A fitted model's guesses for known or invented materials:

We ran ML-r2SCAN meta-GGA on largely disordered Zn3Nb/a-SiO2 (remark: a learned potential made the glass) and found that its unrelaxed work of separation is 1.03 J m-2. We ran ML-r2SCAN meta-GGA on crystalline Ti3AlN4/a-ZrO2 (remark: a learned potential made the glass) and found that its unrelaxed work of separation is 2.24 J m-2. When crystalline PdW/a-ZrO2 is calculated with ML-r2SCAN meta-GGA (remark: a learned potential made the glass), the unrelaxed work of separation is 2.58 J m-2. When largely disordered AlHf on amorphous ZrO2 is calculated with ML-r2SCAN meta-GGA (remark: a learned potential made the glass), the unrelaxed work of separation is 3.65 J m-2. We ran ML-r2SCAN meta-GGA on Mg3Si/a-SiO2 (remark: a learned potential made the glass) and found that its unrelaxed work of separation is 1.30 J m-2. When Ti3Rh/a-Al2O3, interfacial oxygen 7 nm⁻² is calculated with ML-r2SCAN meta-GGA (remark: a learned potential made the glass), the unrelaxed work of separation is 2.87 J m-2. We ran ML-r2SCAN meta-GGA on largely disordered HfLu/a-HfO2, interfacial oxygen 7 nm⁻² (remark: a learned potential made the glass) and found that its unrelaxed work of separation is 3.83 J m-2. We ran ML-r2SCAN meta-GGA on In3Fe/a-SiO2 (remark: a learned potential made the glass) and found that its unrelaxed work of separation is 0.04 J m-2. We ran ML-r2SCAN meta-GGA on Sn3Pd/a-HfO2 (remark: a learned potential made the glass) and found that its unrelaxed work of separation is 0.43 J m-2. When W3Ga on amorphous ZrO2 is calculated with ML-r2SCAN meta-GGA (remark: a learned potential made the glass), the unrelaxed work of separation is 1.61 J m-2. We ran ML-r2SCAN meta-GGA on Ag3Sr/a-ZrO2, interfacial oxygen 4.5 nm⁻² (remark: a learned potential made the glass) and found that its unrelaxed work of separation is 2.99 J m-2. We ran ML-r2SCAN meta-GGA on AgIr/a-Al2O3 (remark: a learned potential made the glass) and found that its unrelaxed work of separation is 0.67 J m-2. When crystalline SnC/a-HfO2 is calculated with ML-r2SCAN meta-GGA (remark: a learned potential made the glass), the unrelaxed work of separation is 1.32 J m-2. We ran ML-r2SCAN meta-GGA on crystalline AlTa/a-ZrO2 (remark: a learned potential made the glass) and found that its unrelaxed work of separation is 3.08 J m-2. We ran ML-r2SCAN meta-GGA on crystalline NbLa/a-HfO2, interfacial oxygen 7 nm⁻² (remark: a learned potential made the glass) and found that its unrelaxed work of separation is 3.15 J m-2. When Co3Si on amorphous HfO2 with 2 O/nm² between them is calculated with ML-r2SCAN meta-GGA (remark: a learned potential made the glass), the unrelaxed work of separation is 2.34 J m-2. When largely disordered Sc3Ni on amorphous HfO2 is calculated with ML-r2SCAN meta-GGA (remark: a learned potential made the glass), the unrelaxed work of separation is 4.34 J m-2. When crystalline CuZn on amorphous HfSiO4 is calculated with ML-r2SCAN meta-GGA (remark: a learned potential made the glass), the unrelaxed work of separation is 0.42 J m-2. When Cr3Ta/a-HfO2 is calculated with ML-r2SCAN meta-GGA (remark: a learned potential made the glass), the unrelaxed work of separation is 3.19 J m-2. When largely disordered Ag3Ru/a-Al2O3 is calculated with ML-r2SCAN meta-GGA (remark: a learned potential made the glass), the unrelaxed work of separation is 0.93 J m-2. We ran ML-r2SCAN meta-GGA on Y3Sc/a-ZrO2 (remark: a learned potential made the glass) and found that its unrelaxed work of separation is 4.89 J m-2. When Bi3Ca/a-ZrO2 is calculated with ML-r2SCAN meta-GGA (remark: a learned potential made the glass), the unrelaxed work of separation is 1.45 J m-2. We ran ML-r2SCAN meta-GGA on Mg3Be/a-Al2O3 (remark: a learned potential made the glass) and found that its unrelaxed work of separation is 1.71 J m-2. When crystalline MoScC2/a-Al2O3 is calculated with ML-r2SCAN meta-GGA (remark: a learned potential made the glass), the unrelaxed work of separation is 1.81 J m-2.